ordered BeGe$_{0.5}$Si$_{0.5}$P$_2$ (I-4) | ML-r²SCAN | r2SCAN-BTE orientationally averaged lattice thermal conductivity at 300 K in the isotopically pure limit 81 W/(m·K)